{"formula": "YGaO3/NaSbO3 heterojunction on a (001) Ba0.5Pb0.5TiO3 substrate", "xc": "an ML model of a dielectric-dependent hybrid with spin–orbit coupling", "remark": "this method failed a lab check", "valence-band offset (first layer minus the second layer) [eV]": 0.5}
{"formula": "As2GaO8Tl3", "sg": "R-3", "xc": "ML-DFT-r2SCAN", "me* [mₑ]": 0.7}